At the ML-r2SCAN meta-GGA level, Mg5 Pb6 (Cmmm) shows an estimated electronic band gap of 0.00 eV.